Estimates, from a fitted model

Columns: ML-estimated formation energy [eV/at.]; ML-estimated Debye temperature θ_D [K]
CaP8 -0.35 384
SmNaF4 -4.0 359
Tl2ScBr5 -1.5 119
Si4Na10O13 -2.6 521
ReEuRb2Cl8 -1.8 150
HfSb -0.73 254
TlBr3 (C2/m, No. 12) -0.58 103
LiO10Ti4 -3.1 597
Sr(HO)2 (P-3m1) -2.0 335
AgB 0.19 348
VRbO2F2 -2.7 271
Nb0.03Y0.97Si1.67 -0.70 447
Ba(GaO2)2 -2.6 356
SeCl3 -0.45 144
RhMo3Ni2Ca2 -0.10 288
FeErTe3 -0.8 181
NaGe2 -0.13 255
Sn3.444Ga1.476Pd0.95Au4.13 -0.26 166
ZrSrP2H2O9 -2.7 463
NaFeH2CO5 (Imma, No. 74) -1.5 442
Hg3Cs10Cl16 -1.8 105
Gd2GeCl2 -1.9 228
HfTeO5 -2.3 459
GaBr3O9 -0.33 262
LiZnCl3 -1.7 224
Hf3Al2O9 -3.7 537
TlGe2Br5 -0.70 130
PdLi2N2 -0.33 479
Sc12Si3Te2As13 -1.2 337
Ga2MgH8 0.00 273
ZrTm (P6_3/mmc, No. 194) -0.08 220
PdCo3O -0.45 329